Estimates from a network trained on simulations (not first-principles results):

ML-r2SCAN run on FePd3O6 (space group Cmmm), temperature: 300 finished: average lattice thermal conductivity κ_L at room temperature without isotope scattering (Boltzmann transport equation, r2SCAN) = 22.0 W m-1 K-1
ML-r²SCAN on a learned potential's paths run on NiPdGe (space group P4/nmm), Ni vacancy hopping, path: the easiest finished: E_mig = 1.48 eV
ML-r2SCAN run on amorphous Cu44Si56 (remark: a learned potential made the glass; the modulus is about 15% above a fully relaxed glass's) finished: Young's modulus = 101 GPa
ML-PBEsol + SOC run on Pd3Cu2Ag (space group P4/mmm) finished: room-temperature resistivity = 3.74 μΩ·cm